Task: estimate the ML-r2SCAN+rVV10 result for NiTa₂Y₉Se₈ in Amm2.
Answer: mean interband ε2 from 800 to 2500 nm 22.4

Q: What does ML-r²SCAN give for Zn₆Mn₃Mg₆Sr₃Si₁₀ in Pm?
A: The mean interband ε2 from 800 to 2500 nm is 16.1.

Q: What does ML-r²SCAN give for AuRhGaInMg₄ in P-3m1?
A: The mean interband ε2 from 800 to 2500 nm is 30.8.

Q: What does ML-r²SCAN give for Fe₆Sr₂BAs in R-3m?
A: The mean interband ε2 from 800 to 2500 nm is 34.5.

Q: What does ML-r²SCAN give for Au₃Pt₄CuZn₂₄Ba₈ in Pc?
A: The mean interband ε2 from 800 to 2500 nm is 42.3.

Q: What does ML-r²SCAN give for Mg₂CuCa₃ in P4/mmm?
A: The mean interband ε2 from 800 to 2500 nm is 11.7.

Q: What does ML-r²SCAN give for Al₄ZnCu₈Si₂W in P2/c?
A: The mean interband ε2 from 800 to 2500 nm is 42.1.

Task: estimate the ML-r²SCAN result for Ru₂Re₂Cu₄Y₂O₇ in Pmm2.
Answer: mean interband ε2 from 800 to 2500 nm 11.1

Q: What does ML-r²SCAN give for Sb₄PoTe₂ in R-3m?
A: The mean interband ε2 from 800 to 2500 nm is 52.1.

Q: What does ML-r²SCAN give for Rh3Pt4Pd in I4/mmm?
A: The mean interband ε2 from 800 to 2500 nm is 73.9.

Task: estimate the ML-r²SCAN result for Zn₅Nd in Cm.
Answer: mean interband ε2 from 800 to 2500 nm 39.0

Q: What does ML-r²SCAN give for Pt₂Sn in Cmcm?
A: The mean interband ε2 from 800 to 2500 nm is 31.6.

Task: estimate the ML-r²SCAN result for SnGa₄V₂Nb₇ in P-3.
Answer: mean interband ε2 from 800 to 2500 nm 43.7

Task: estimate the ML-r²SCAN result for NbAlV3Rh2W in Cm.
Answer: mean interband ε2 from 800 to 2500 nm 53.6

Q: What does ML-r²SCAN give for Mn2NiIr in I-4m2?
A: The mean interband ε2 from 800 to 2500 nm is 41.5.

Q: What does ML-r²SCAN give for Hf₆TaP₄Rh in Pnma?
A: The mean interband ε2 from 800 to 2500 nm is 41.7.